# Output of a DFT surrogate for known or invented materials (not first-principles results)

ML-r²SCAN run on Sc₃RuIr (space group Pmmn) finished: plasma frequency = 3.54 eV